Neither calculated nor measured, every value below is a machine-learned model's estimate of what the named method would find. Some random noise has been added.

The surrogate HSE06 data give the pair stabilization energy (energy saved by combining two neutral defects into a neutral complex) for the first-neighbour pair formed by Sc at a site normally held by Sn and the V_Sn defect in litharge-type SnO as 0.5 eV.
In this work, the segregation energy (negative when the best interface site is more stable than a site inside the semiconductor) for Ga on the Si sublattice in the interfacial region of NbGe2/Si(001) (remark: an idealized interface) at the surrogate r2SCAN level is -0.86 eV.
Entry for the nearest-neighbour configuration of a single Ti atom replacing Y and P substituting for Y in bixbyite Y2O3: surrogate HSE06 complex binding energy (sum of the two neutral formation energies minus that of the neutral pair) = 1.18 eV.
For reference, the surrogate r2SCAN+rVV10 relaxed work of separation (impurity left on the energetically preferred surface) for TiN(001) in contact with NiSi2(110) (fluorite structure) across an interface containing 1.2e15 atoms/cm² of B (remark: this method has passed no lab check, and failed one on pairs that react) is about 2.0 J/m2.
Surrogate r2SCAN puts the dopant segregation energy (positive if the dopant prefers the semiconductor interior to every interface site) for an extra Nb atom between lattice sites at the junction of La2Ni3 and Si(001) (remark: an idealized interface) at -1.7 eV.
Note that the surrogate r2SCAN interfacial dopant segregation energy for Pd at an interstitial site at an interface site in the Ir/SiGe(110) stack (remark: an idealized interface) is -1.6 eV.
For substitutional B at the boundary between Si(001) and a film of amorphous Y0.8Sr0.2O1.4 (remark: an idealized interface; a learned potential made the glass), the minimum segregation energy (interface minus semiconductor interior, at the most favourable site) expected from surrogate r2SCAN is about -0.8 eV.
[surrogate HSE06] The binding energy (cost of moving the two defects far apart, all species neutral) for the C-on-N substitution paired with the Pd_i defect at nearest-neighbour distance in bulk hexagonal BN is 3.9 eV.
When the first-neighbour pair formed by C at an interstitial site and one Bi atom in place of a host Ge atom in SiGe, ordered as zinc blende (the real alloy is random) (remark: all defects neutral) is treated with surrogate HSE06, the pairwise binding energy is 0.6 eV.
The surrogate HSE06 result for the defect binding energy (pair and separate parts all uncharged, positive means bound) of one Ag atom in an interstitial position and Ti at a site normally held by Be in adjacent positions in the BeO (P63mc) lattice is 1.2 eV.
Checked the surrogate r2SCAN relaxed separation work (lower of the values for leaving the impurity on the film or on the substrate) for La(111) bonded to rock salt-type TiN(001) with O at 12.3 atoms per nm² in between (remark: not checked against measurements) and got 0.7 J/m².
Applied to Na at an interstitial site at the interface of Si(001) with an overlayer of NiGe (remark: an idealized interface), surrogate r2SCAN gives the segregation energy per atom (most stable interface position minus a position inside the semiconductor) as -1.76 eV.
Note that the surrogate HSE06 pair binding energy for F at a site normally held by O paired with B on the Be sublattice at nearest-neighbour distance in wurtzite BeO (remark: all defects neutral) is about 1.6 eV.
Evaluating the defect binding energy (pair and separate parts all uncharged, positive means bound) for the 1NN complex of substitutional Fe on the Sc site with C occupying one O site in bixbyite Sc2O3 with surrogate HSE06 gives 2.74 eV.
Going by surrogate r2SCAN, the energy of segregation (dopant at the optimal interface site minus dopant in the semiconductor) for an extra Ni atom between lattice sites at the interface of Mo3Ge (A15) on Si(110) (remark: an idealized interface) should be -1.7 eV.
We consider substitutional C on the Si site at the interface of Na (bcc) on Si(001) (remark: an idealized interface), for which the surrogate r2SCAN bulk-to-interface transfer energy (dopant energy at the best interface site minus that in the semiconductor) is about 0.2 eV.
